Estimates, from a fitted model

For the model, Na2Fe3H4S3O16 gets an ML-estimated average atomic volume of 10.54 Å³.